Estimated by a model fitted to DFT

crystal & method & remark & work of separation [J/m^2] \\
\hline
R-3m Sb(0001) on Fm-3m SrO(100) & ML-predicted r²SCAN+rVV10 & this method failed a lab check: work of separation & 0.38 \\
monoclinic Zn$_2$V$_2$O$_7$(110) covered by monoclinic LuTaO$_4$(010) & ML-predicted r²SCAN+rVV10 & - & 1.61 \\
cubic RbF(100) covered by orthorhombic Cu$_2$GeTe$_3$(010) & ML-predicted r²SCAN+rVV10 & this method failed a lab check: work of separation & 0.21 \\
antifluorite Na$_2$Te(110) covered by cubic Cs$_2$SnCl$_6$(110) & ML-predicted r²SCAN+rVV10 & - & 0.26 \\